Values estimated by a neural network for real and hypothetical materials:

Compound; Space group; Case; Theory; Remark; E(-1/0) - E_VBM [eV]
triclinic InVO4; P-1; vanadium antisite on the indium site; ML-HSE; further charges may be stable; 3.66